## Sr₂YSbO₆ in I4/m, tetragonal
ML-r²SCAN results
hole density-of-states effective mass: 8 mₑ